Properties predicted by machine learning for possibly hypothetical materials:

Within ML-r²SCAN+U, Ca₂NbVO₆ [I4/m] is found to have a F_vib(298 K) of 39 meV/atom.